{"formula": "monoclinic Ba11SrY2Sb4Te9", "sg": "Cm, no. 8", "xc": "ML-r2SCAN+rVV10", "B0 [GPa]": 34}
{"formula": "β-Al0.75In0.25GaO3/β-(Al0.375Ga0.625)2O3 interface (substrate: β-Al0.75Ga1.25O3(010))", "xc": "an ML model of a dielectric-dependent hybrid with spin–orbit coupling", "remark": "this method failed a lab check", "barrier height for holes going from β-Al0.75In0.25GaO3 to β-Al0.75Ga1.25O3 [eV]": 0.0}
{"formula": "triclinic Ho3Er9Si16Ge4", "sg": "P-1, no. 2", "xc": "ML-r²SCAN", "remark": "4f levels left out", "predicted band gap Eg [eV]": 0.0}
{"formula": "glassy 22Al2O3–42.7SiO2–35.4GeO2 (mol%)", "xc": "ML-r²SCAN", "remark": "a learned potential made the glass", "static dielectric constant": 5.7}
{"formula": "glassy Mg15Ge9Se76", "xc": "ML-r2SCAN+rVV10", "remark": "a learned potential made the glass", "formation energy relative to the pure elements [eV/atom]": -0.3}
{"formula": "RuSi(110) [P213] with a ScAl3(110) [Pm-3m] overlayer", "xc": "ML-r2SCAN+rVV10 with HSE06 band edges", "remark": "this method failed a lab check", "electron injection barrier [eV]": 0.4}
{"formula": "Ba2SrI2ClF3", "sg": "P1", "case": "at 300 K", "xc": "ML-r²SCAN", "lattice thermal conductivity κ_pure of isotopically pure material [W/m-K]": 1.0}
{"formula": "Zn2TeSe", "sg": "P-4m2", "case": "Li on Zn's site", "xc": "an ML model of the study of a defect (r2SCAN+rVV10, against HSE06's band edges)", "remark": "further charges may be stable", "defect formation energy at mid-gap under the most favorable growth conditions [eV]": 0.0}